Estimates from a network trained on simulations for possibly hypothetical materials (not simulated directly):

With ML-r²SCAN with HSE06 band edges, we obtain for the Hf_W defect in CaWS4 (I41/a, tetragonal) (in the growth that favours it most) (remark: further charges may be stable) a formation energy (E_F = E_g/2) of 1.8 eV.
With ML-r2SCAN meta-GGA, we obtain for a largely disordered AlCd electrode on a-Al2O3, interfacial oxygen 4.5 nm⁻² (remark: a learned potential made the glass; this method failed a lab check) a Φ_m,eff of 3.9 eV.
Calculations on the cubic Ag2O(110)/rhombohedral Al2O3(0001) interface with ML-r²SCAN+rVV10 with HSE06 band edges yield a valence band offset of the film with respect to the substrate of 1.4 eV.
Calculations on Y4Mg7Si6 (C2/m) with ML-r2SCAN meta-GGA yield a shear modulus of 50 GPa.
Calculations on NaHg2SbSe4 (P1, triclinic) with ML-r²SCAN+rVV10 yield a m_h of 0.9 m_0.
Calculations on amorphous Ti13Hf8Zr7.7Si4.7O66.7 with ML-r²SCAN+rVV10 (remark: a learned potential made the glass) yield a ΔE_f of -3.4 eV/atom.
With ML-r²SCAN+rVV10, we obtain for the (210) surface plane of Ag12ScO20 (I23, cubic) a work function Φ of 6.2 eV.
Calculations on GdSi/N-terminated diamond(001) with ML-r2SCAN meta-GGA yield a specific interface energy γ_i of 2.0 J m⁻².
With ML-r²SCAN, quasi-harmonic to first order, we obtain for ordered Ta0.5Nb2.5C2 (C2/m, monoclinic) an α_V/3 at 300 K (r2SCAN) of 5 10⁻⁶/K.
Calculations on Cs2ScReN4 (Pc, monoclinic) with ML-r2SCAN meta-GGA yield an electronic dielectric permittivity ε_el (r2SCAN meta-GGA) of 4.8.
With ML-r2SCAN meta-GGA, we obtain for amorphous SiO2/HfO2 with an oxide layer of 75% Dy and 25% Zr (remark: a learned potential made the glass; this method failed a lab check; the HfO2 is largely crystalline) a ΔV_T of -0.31 V.
With ML-HSE06 hybrid DFT, we obtain for Cu6C5 (R-3c) an estimated band gap of 0.0 eV.
Calculations on a film of rhombohedral Mo3Te4(10-11) on tetragonal BaO2(001), lattice match 3 with ML-r²SCAN+rVV10 (remark: this method failed a lab check) yield an interface separation energy of 0.4 J m⁻².
Calculations on amorphous Te24.9La8.1Al2.1O65 with ML-r2SCAN meta-GGA (remark: a learned potential made the glass) yield a dielectric constant κ (static) of 18.
With ML-r²SCAN+rVV10, we obtain for a film of orthorhombic LiC(011) on orthorhombic AlTaO4(001) (remark: this method failed a lab check) an interface separation energy of 0.9 J m⁻².
With ML-HSE06+D3, we obtain for Li8LuTeAs3 (P42/n) an optical dielectric constant of 6.5.
With ML-DD-RSH-CAM, we obtain for the N_Al defect in Al27Sb26N (P1, triclinic) (remark: further charges may be stable) an ε(0/1-) − E_v of 0.9 eV.
With ML-r²SCAN+rVV10, we obtain for amorphous Si19.7Hf7.6B7.3O65.5 (remark: a learned potential made the glass) a ΔE_f of -3.0 eV/atom.
Calculations on the hexagonal NbN(10-10)/monoclinic Lu2Si2O7(110) contact with ML-r²SCAN+rVV10 with HSE06 band edges (remark: this method failed a lab check) yield an n-type Schottky barrier height of 3.4 eV.
Calculations on the H_i defect in ordered CdSiAs0.5P1.5 (C2, monoclinic) (in the growth that favours it most) with ML-r²SCAN with HSE06 band edges (remark: further charges may be stable) yield a formation energy (E_F = E_g/2) of 1.5 eV.
With ML-r²SCAN+rVV10 with HSE06 band edges, we obtain for the orthorhombic Sb2S3(100)/trigonal Se(10-10) interface a valence band offset of the film with respect to the substrate of -0.4 eV.
Calculations on the As_Se defect in ordered W0.5Mo0.5SeS (P-6m2, hexagonal) (in the growth that favours it most) with ML-r²SCAN+rVV10 with HSE06 band edges (remark: further charges may be stable) yield a formation energy (E_F = E_g/2) of 0.5 eV.
Calculations on Gd2HgO4 (P-3m1, trigonal) with ML-r²SCAN, quasi-harmonic to first order yield an α_V/3 at 300 K (r2SCAN) of 7 10⁻⁶/K.
Calculations on the (001) surface plane of Pa6SiC6Se2 (Fmmm, orthorhombic) with ML-r2SCAN meta-GGA yield a surface energy σ of 0.7 J m⁻².